Provenance: each value below was estimated by a machine-learned model emulating the named method, and none was calculated or measured. Some random noise has been added.

Modelling Cd (0001)/polar orthorhombic hafnia-type HfO$_{2}$ (110) with F at a dose of 6.2e14 cm^-2 between film and substrate (remark: this method failed a lab check: a work of adhesion's change between two substrates) with ML-r²SCAN+rVV10, one finds that the relaxed adhesion energy (work per area to split the interface, minimized over which surface keeps the impurity) is 2.3 J m⁻².
The entry for the Ag (111)/baddeleyite-type HfO$_{2}$ (111) stack with P at 4.1 atoms per nm² between the layers (remark: not checked against measurements) records the ML-r2SCAN work of separation (relaxed, with the impurity staying on whichever surface gives the lower energy) as about 0.6 J m⁻².
ML-HSE06 | a Ni dopant on an Al site adjacent to Cr at an interstitial site in alpha-Al$_2$O$_3$ | association energy (neutral pair from neutral constituents, energy released on pairing) | about 3.1 eV
Based on ML-r²SCAN+rVV10, the work of adhesion (energy per area to part the interface into relaxed surfaces, leaving the impurity where the energy is lower) for RuAl (110) on NaCl (110) with an amount of O equivalent to 0.83 ML where the two meet (remark: this method failed a lab check: a work of adhesion's change between two substrates) is estimated at 0.4 J m⁻².
Q: What is the ML-HSE06 total association energy (energy released when the vacancy and all dopants come together, all species neutral) for a dopant-vacancy complex of composition Sb3PV in germanium? A: 5.9 eV.
Density functional theory with ML-HSE06 puts the binding energy (positive if they attract) (between neutral defects) for a vacant oxygen site adjacent to gallium-site titanium in indium gallium zinc oxide (InGaZnO4) (No. 10, atomically ordered alloy) at -0.3 eV.
Result for B at a site normally held by Ge placed at the Hf-on-Ge (001) interface (remark: an idealized interface), ML-r2SCAN level, dopant segregation energy (positive if the dopant prefers the semiconductor interior to every interface site): about -0.9 eV.
In this work, the complex binding energy for neutral defects (positive if bound) for P on O's site next to interstitial S in α-quartz SiO2 (P3221) at the ML-HSE06 level is 2.7 eV.
At the ML-HSE06 level, the incremental binding energy (separate cluster and interstitial minus the combined complex, all neutral) for a monovacancy with two Al substituted in its first shell in silicon after capturing an interstitial Zn atom is 3.2 eV.
Our ML-r2SCAN estimate of the interfacial segregation energy (energy at the preferred interface site, taking the semiconductor interior as zero) for an interface between PtGe and Si (111) containing the P_Si substitutional defect (remark: an idealized interface) is -0.8 eV.
The short answer is that the ML-HSE06 trap binding energy (last interstitial only, all species neutral, positive if trapped) for a vacancy decorated with three Al on adjacent substitutional sites in Ge after capturing an extra Mn atom between lattice sites is 3.1 eV.
For a nearest-neighbor P_{O}–Pt_{Sn} pair in rutile tin dioxide (P4₂/mnm), the association energy (neutral defects, energy released on pairing) at the ML-HSE06 level of theory is 1.8 eV.
Method: ML-r²SCAN+rVV10; property: interfacial work of separation (both surfaces relaxed, impurity retained by the one that binds it more strongly); structure: RuAl (110)/YOF (0001) with 8.1 F atoms per square nanometre between film and substrate (remark: this method failed a lab check: a work of adhesion's change between two substrates); value: 0.50 J m⁻².
When a single Ni interstitial located at the Si (111)/Lu$_{3}$Si$_{5}$ boundary (remark: an idealized interface) is treated with ML-r2SCAN, the solute segregation energy (energy with the dopant at its preferred interface site less that with it in the semiconductor) is about -1.52 eV.
Question: For the Ni (001)/Y$_{2}$SiO$_{5}$ ($\bar{1}$11) boundary decorated with 1.2e15 atoms/cm² of C (remark: this method failed a lab check: a work of adhesion's change between two substrates), what is the relaxed separation energy per unit area in ML-r²SCAN+rVV10? Answer: about 1.38 J m⁻².
In the ML-HSE06 description of Se on O's site next to interstitial Zn in tetragonal SrTiO3 (I4/mcm), the E_bind (positive means attraction) for neutral pair from neutral constituents is 0.95 eV.
